Machine-learning estimates, not calculations

Calculations on a cubic Ni3Ge(100)/cubic BaSe(100) stack with ML-r²SCAN+rVV10 (remark: this method failed a lab check: work of separation) yield a work of separation of 1.51 J/m^2.

With ML-r²SCAN+rVV10, we obtain for a hexagonal Cr2AlC(0001)/cubic InP(110) stack (remark: this method failed a lab check: work of separation) a work of separation of 3.08 J/m^2.